Estimates, from a fitted model

Columns: ML-estimated band gap energy [eV]; ML-estimated Debye temperature [K]
Sr6HfS9 2.7, 279
cubic Cd4PdSeS4 (F-43m) 1.6, 209
K0.16Rb1.84W3Se3O16 3.6, 266
La2Tm3Ga2Fe3O15 2.1, 456
RbBi2.82Ba0.18Se5 0.56, 154
AlCu0.99Ag0.01S2 3.5, 380
Ba3CoP2O9 3.6, 374
Ba5Bi1.6Sb0.4O10 2.1, 274
MnS0.2Te2O4.8 3.1, 269
Li6Ni0.75Mg0.25Br8 3.6, 230
NaRbMgS2 3.9, 276
ZnGa2SiSb4 0.9, 276
Mn0.95Hg0.05SbSe 0.9, 207
AgInTeO 0.8, 167
Pb0.78Ag0.22Se 0.37, 157
Cs2LiYBr6 5.9, 154
Al0.21Ga0.79CuTe2 1.4, 227
Gd2FeGaO6 2.6, 468
Rb0.97Cs0.03Cd2InSe4 2.1, 159
RbPBa0.4Pb0.6O4 4.5, 280
Gd2Te5O13 3.8, 286
Tl2SeS3 1.7, 152
Pb2.7Ba0.3Mn2O7 1.9, 290
Cs3ErCl6 6.8, 148
Gd1.87Tb0.13O3 5.4, 376
Lu2Se3 2.4, 216
Li6Pt2O7 2.3, 422
Ge0.07Sn0.93S 1.1, 223
Cd4Ga2I3 2.2, 144
Zn2SnSe4 1.8, 227
K3In3Si7Se20 2.4, 186
Al0.45Cd0.59Sb0.41Te0.55 1.7, 195